Please note that all values here are machine-learned estimates of the indicated method's results, not actual calculations or measurements. Some random noise has been added.

Evaluating the separation energy per unit area (after relaxation, impurity kept on the side that minimizes the energy) for Cr(110)/N-ended tungsten carbide-type TaN(0001) with 1.3e15 atoms/cm² of Mn between film and substrate (remark: this method has passed no lab check, and failed one on pairs that react) with ML-predicted r2SCAN+rVV10 gives 5.0 J/m2.
Note on Ag(111)/delafossite-type PtCoO2(01-12) with 2.3e14 B atoms per square centimetre between film and substrate (remark: not checked against measurements): relaxed work of separation (impurity left on the energetically preferred surface) with ML-predicted r2SCAN is 0.9 J/m2.
The ML-predicted r2SCAN+rVV10 result for the work of separation of the Sn(100)/calcium hexaboride-type YB6(111) junction incorporating S at a coverage of 0.42 ML (remark: this method has passed no lab check, and failed one on pairs that react) is about 0.3 J/m2.
We consider Cu(111) on corundum-type Al2O3(0001) with an amount of Zr equivalent to 1/3 ML where the two meet (remark: not checked against measurements), for which the ML-predicted r2SCAN relaxed adhesion energy (work per area to split the interface, minimized over which surface keeps the impurity) is 2.5 J/m².
Here the relaxed interfacial work of separation for the Ag(001)/Ti-ended Mn5Si3-type Ti5Si3(0001) interface after the addition of C at a dose of 1.3e15 cm^-2 (remark: this method has passed no lab check, and failed one on pairs that react) is given by ML-predicted r2SCAN+rVV10 as 1.4 J/m2.
The ML-predicted r2SCAN functional places the work of separation (relaxed separated slabs minus the joined interface, per unit area, with the impurity on its preferred side) for a film of Cu(001) on V2C(111) (ζ-Fe2N structure) with 3.4e14 Cl atoms per square centimetre at the interface (remark: not checked against measurements) at 0.9 J/m².
ML-predicted r2SCAN+rVV10 predicts the work of separation (relaxed, with the impurity staying on whichever surface gives the lower energy) for the Pd(001)/rock salt-type CaO(001) boundary decorated with a sheet density of 1.1e15 B atoms per cm² (remark: this method failed a lab check: a work of adhesion's change between two substrates) to be 2.30 J/m2.
